Estimated by a model fitted to DFT

hexagonal InGaO3(0001) on top of palmierite-type Ba3P2O8(0001)
functional: ML-predicted r²SCAN+rVV10
work of separation: 0.54 J/m²

tetragonal Sr2TiO4(001) on top of rhombohedral CdCN2(01-12)
functional: ML-predicted r²SCAN+rVV10
work of separation: 0.57 J/m²

hexagonal La10Si8O3(10-10) on top of hexagonal WS2(0001)
functional: ML-predicted r²SCAN+rVV10
remark: this method failed a lab check: work of separation
work of separation: 0.86 J/m²

Fm-3m ZrN(100) on Pnma ZrPtGe(001)
functional: ML-predicted r²SCAN+rVV10
work of separation: 2.47 J/m²

orthorhombic V3B4(001) on top of cubic SiC2N4(100)
functional: ML-predicted r²SCAN+rVV10
remark: this method failed a lab check: work of separation
work of separation: 2.53 J/m²

Bi(0001) bonded to YTaO4(−111)
functional: ML-predicted r²SCAN+rVV10
remark: this method failed a lab check: a work of adhesion's change between two substrates
work of separation: 0.33 J/m²

cubic GeTe(100) on top of orthorhombic BiInO3(110)
functional: ML-predicted r²SCAN+rVV10
work of separation: 0.62 J/m²

cubic YMg(100) on top of hexagonal MoC(11-20)
functional: ML-predicted r²SCAN+rVV10
work of separation: 3.27 J/m²

P-421c Pd4Se(100) on I4/mmm Y2BiO2(001)
functional: ML-predicted r²SCAN+rVV10
work of separation: 3.43 J/m²

rhombohedral RbSmS2(0001) on top of tetragonal PbF4(001)
functional: ML-predicted r²SCAN+rVV10
work of separation: 0.92 J/m²

tetragonal V5Si3(110) on top of cubic Fe(110)
functional: ML-predicted r²SCAN+rVV10
work of separation: 5.29 J/m²

cubic AuZn(100) on top of orthorhombic NiSi(011)
functional: ML-predicted r²SCAN+rVV10
work of separation: 2.62 J/m²

P63mc CdSe(11-20) on I4/mmm Sr2TiO4(110)
functional: ML-predicted r²SCAN+rVV10
work of separation: 0.64 J/m²

I4/mcm Ta5Si3(101) on P63mc AlN(11-20)
functional: ML-predicted r²SCAN+rVV10
remark: this method failed a lab check: work of separation
work of separation: 2.84 J/m²

Al(001) bonded to YSi(111)
functional: ML-predicted r²SCAN+rVV10
remark: this method has passed no lab check, and failed one on pairs that react
work of separation: 1.89 J/m²

rhombohedral MoS2(0001) on top of trigonal CaMg2N2(0001)
functional: ML-predicted r²SCAN+rVV10
work of separation: 0.57 J/m²